| crystal | method | valence band step from Rb$_2$PtCl$_6$ to NaF [eV] |
|---|---|---|
| cubic NaF(100)/cubic Rb2PtCl6(100) junction, fit 2 | ML-r2SCAN+rVV10 with HSE06 band edges | -2.06 |